Au on Ga's site in Ga2O3 (space group C2/m) was studied in ML-HSE06 (remark: further charges may be stable), where its transition level above valence band (0/-1) equals 2.82 eV.

The (100) surface of Hf2TiZnN (space group P4/mmm) was studied in an ML model of the study of adsorption in HSE06+D4 (starting from r2SCAN's structures), where its adsorption energy of OH by HSE06+D4 equals -2.33 eV.

In0.5Ga0.5As/AlAs0.0625Sb0.9375 on InAs(001) was studied in ML-HSE06 + SOC (remark: this method failed a lab check), where its hole barrier from the first layer into the second equals -0.01 eV.

Zr₂NiCdO₆(110) surface (space group C2/c) was studied in ML-r2SCAN+U, where its surface energy equals 1.05 J/m2.